MgHgTe2 in R3m by ML-r2SCAN and PBEsol+U => static ε_r 14.4
Cs2 F6 U1 in Cmce, No. 64, (201) facet by ML-r²SCAN => E_surf 0.27 J m-2
As8S9 in P2/c, Se on S's site by an ML model of the study of a defect (r2SCAN+rVV10, against HSE06's band edges) (remark: further charges may be stable) => E_f(defect) at E_F = (E_V + E_C)/2 for the most favorable chemical potentials -0.04 eV
crystalline HfC gate on a-HfSiO4, with 4.5 interfacial O atoms per nm² by ML-r²SCAN (remark: a learned potential made the glass; this method failed a lab check) => gate electrode EWF 3.86 eV
interface of KNbO3 with SrZrxHf1−xO3 (x = 0.75) on Ca0.5Pb0.5Zr0.5Sn0.5O3(001) by an ML model of a dielectric-dependent hybrid with spin–orbit coupling (remark: this method failed a lab check) => conduction band offset of the second layer with respect to the first layer 2.60 eV
Ca1 S4 Zn3 in I-42m, No. 121, Er atom occupying a Ca lattice site by ML-r2SCAN with HSE06 band edges (remark: further charges may be stable; 4f levels left out) => (−/0) level relative to the valence band maximum 3.39 eV
Al4Cr4Se3S3I2 in P63/mmc by ML-r²SCAN => B_0 29.7 GPa
1L-phosphorene in contact with CuZn(110) by ML-r2SCAN+rVV10 => work of separation without relaxation 1.00 J m-2